Surrogate-model predictions

At the ML-estimated HSE06 level, the 1NN complex of Ba occupying one Ga site with In substituting for Ga in wurtzite GaN shows a binding energy in the neutral charge state of 0.03 eV.
According to ML-predicted HSE06, the Ga_O substitutional defect directly beside the H_i defect in Hf0.5Zr0.5O2 in hafnia's polar orthorhombic form, with Hf and Zr in alternate (001) planes has a fixed-charge binding energy (q = -4) of 0.36 eV.